# Learned estimates of DFT results for materials that may not exist (not calculations)

compound & method & remark & static dielectric constant \\
\hline
non-crystalline Si₀.₅₄Al₀.₂₃B₀.₂₃O₁.₂₈₇N₀.₃₂₂ & ML-DFT (r2SCAN) & a learned potential made the glass & 5.17 \\
amorphous Si52Al48 oxynitride with 85% N & ML-DFT (r2SCAN) & a learned potential made the glass & 9.4 \\
amorphous Ge21Se21Te58 & ML-DFT (r2SCAN) & a learned potential made the glass & 20.1 \\
non-crystalline 67.5ZnO–17.2In₂O₃–15.2Ga₂O₃ (mol%) & ML-DFT (r2SCAN) & a learned potential made the glass & 13.5 \\
amorphous Hf66Ta31Sc3 oxide & ML-DFT (r2SCAN) & a learned potential made the glass & 19.1 \\
non-crystalline N₄₄Bi₅₆ (2.714 g/cm3) & ML-DFT (r2SCAN) & a learned potential made the glass & 24.6 \\
amorphous Hf44B29Mg27 oxynitride with 58% N & ML-DFT (r2SCAN) & a learned potential made the glass & 16.2 \\
amorphous Co41La32Si27 oxynitride with 8% N & ML-DFT (r2SCAN) & a learned potential made the glass & 15.1 \\
non-crystalline 57.3La₂O₃–29.1SnO₂–13.7Ta₂O₅ (mol%) & ML-DFT (r2SCAN) & a learned potential made the glass & 22.7 \\
non-crystalline Si₃₁Sb₁₁Se₅₈ & ML-DFT (r2SCAN) & a learned potential made the glass & 8.2 \\
non-crystalline 82ZnO–18MgO (mol%) & ML-DFT (r2SCAN) & a learned potential made the glass & 11.4 \\
non-crystalline La₀.₅₉Si₀.₂₈Mg₀.₁₃O₁.₃₇₂N₀.₁₃₆ & ML-DFT (r2SCAN) & a learned potential made the glass & 19.0 \\
non-crystalline Bi₀.₄₂B₀.₄₁Y₀.₁₇O₁.₃₂₇N₀.₁₁₅ & ML-DFT (r2SCAN) & a learned potential made the glass & 17.3 \\
non-crystalline Ag₄₅Se₅₅ & ML-DFT (r2SCAN) & a learned potential made the glass & 21.2 \\
non-crystalline Te₃₅S₃₀Ge₃₅ & ML-DFT (r2SCAN) & a learned potential made the glass & 15.4 \\
non-crystalline Ge₆₃Si₅Se₂₄Te₈ & ML-DFT (r2SCAN) & a learned potential made the glass & 21.6 \\
amorphous Co48Si44B8 oxide & ML-DFT (r2SCAN) & a learned potential made the glass & 6.62 \\
non-crystalline 55.1ZrO₂–16.7Y₂O₃–16.7Nb₂O₅–11.6Sc₂O₃ (mol%) & ML-DFT (r2SCAN) & a learned potential made the glass & 22.7 \\
non-crystalline 63.9Al₂O₃–29.5GeO₂–6.6ZrO₂ (mol%) & ML-DFT (r2SCAN) & a learned potential made the glass & 9.3 \\
non-crystalline Sb₄₂As₁₅Ge₁₄Se₂₉ & ML-DFT (r2SCAN) & a learned potential made the glass & 28.1 \\
non-crystalline 76PbO–24TeO₂ (mol%) & ML-DFT (r2SCAN) & a learned potential made the glass & 19.1 \\
non-crystalline 55.3La₂O₃–37.4SiO₂–7.3Bi₂O₃ (mol%) & ML-DFT (r2SCAN) & a learned potential made the glass & 21.0 \\
amorphous Sn37Sb47P16 & ML-DFT (r2SCAN) & a learned potential made the glass & 34.8 \\
amorphous Zn83Cr17 oxide & ML-DFT (r2SCAN) & a learned potential made the glass & 14.0 \\
non-crystalline Sn₃₄Se₆₆ & ML-DFT (r2SCAN) & a learned potential made the glass & 19.3 \\
non-crystalline 59Ga₂O₃–29.1TiO₂–12B₂O₃ (mol%) & ML-DFT (r2SCAN) & a learned potential made the glass & 11.8 \\
amorphous La90Si10 oxide & ML-DFT (r2SCAN) & a learned potential made the glass & 24.9 \\
non-crystalline Y₂₇Te₄₀Se₃₃ & ML-DFT (r2SCAN) & a learned potential made the glass & 23.1 \\
non-crystalline 82Al₂O₃–18Ga₂O₃ (mol%) & ML-DFT (r2SCAN) & a learned potential made the glass & 9.1 \\
non-crystalline 86.5SiO₂–8.1Al₂O₃–5.4MgO (mol%) & ML-DFT (r2SCAN) & a learned potential made the glass & 4.40 \\
non-crystalline Hf₀.₅₃Ti₀.₃₅La₀.₁₂O₀.₇₇₆N₀.₇₇₆ & ML-DFT (r2SCAN) & a learned potential made the glass & 27.7 \\
amorphous Ge51Zr26Sr23 oxide & ML-DFT (r2SCAN) & a learned potential made the glass & 11.9 \\